We used a machine-learned model to estimate what the named method would give for every value below; these are not calculations or measurements. Some random noise has been added.

When the In-Au pair (In_{Hf}–Au_{i}) in orthorhombic hafnium(IV) oxide (HfO2) (Pca21) is treated with surrogate HSE06, the binding energy (positive if they attract) (between neutral defects) is about 1.9 eV.
The value we adopt for the surrogate HSE06 binding energy Eb for neutral pair from neutral constituents (> 0 is attractive) of a Pt–S defect pair (Pt_i–S_Se) in cubic SeZn is 0.6 eV.
For H_As–Cr_i in zinc blende boron arsenide, the surrogate HSE06 binding energy (positive if they attract) (between neutral defects) is 3.0 eV.
Evaluating the Eb (neutral defects, isolated defects minus complex) for the La_{Si}–Ag_{Si} center in hafnon (hafnium(IV) silicate) with surrogate HSE06 gives 0.7 eV.
For the pairing energy (neutral pair from neutral constituents, energy released on pairing) of B incorporated on the Ga sublattice neighboring Pd incorporated on the Ga sublattice (B$_\text{Ga}$–Pd$_\text{Ga}$) in monoclinic gallia, surrogate HSE06 yields 0.7 eV.
For the binding energy (positive if they attract) (between neutral defects) for the (Sb_O–Naᵢ) defect complex in zirconium orthosilicate (#141), the surrogate HSE06 value is 2.83 eV.
Using surrogate HSE06, we find that the binding energy (positive means attraction) for neutral pair from neutral constituents for Bi on O's site next to P on O's site in monoclinic ZrO2 (P21/c) is 1.3 eV.
This section concerns a cadmium dopant on a zinc site paired with a silicon dopant on an oxygen site in zinc monoxide (ZnO), whose binding energy (positive if they attract) (between neutral defects) in surrogate HSE06 is about 0.3 eV.
For the complex binding energy (sum of the two neutral formation energies minus that of the neutral pair) of silicon substituting for Se immediately neighbouring platinum occupying one W site in single-layer tungsten diselenide, surrogate HSE06 yields 1.1 eV.
With exchange and correlation described by surrogate HSE06, the complex binding energy for neutral pair from neutral constituents (positive if bound) for Al in an interstitial position paired with vanadium on the Zr site in monoclinic zirconium dioxide is 2.13 eV.
Note that the surrogate HSE06 binding energy (positive if they attract) (between neutral defects) for a nearest-neighbor Ca_Sr–Znᵢ pair in antiferrodistortive strontium titanate is 1.0 eV.
Surrogate HSE06 predicts the binding energy (positive if they attract) (between neutral defects) for the complex formed by niobium on the silicon site and ruthenium on the hafnium site in zircon-type HfSiO₄ to be about 5.60 eV.
In surrogate HSE06, the E_bind (positive means attraction) for neutral defects associated with a vacancy of B next to Fe on B's site in BN (F-43m) is 2.4 eV.
For a vacancy of O next to Nb on Al's site in theta-Al2O3 (C2/m), the binding energy Eb for neutral pair from neutral constituents (positive = bound) expected from surrogate HSE06 is about 1.4 eV.
For Cl on S's site next to Te on S's site in 2H-MoS2 (P63/mmc), surrogate HSE06 gives the binding energy for neutral defects (positive means attraction) as 0.3 eV.
Using surrogate HSE06, we find that the binding energy (positive if they attract) (between neutral defects) for Au on Y's site next to interstitial Cl in cubic Y2O3 (Ia-3) is 1.5 eV.
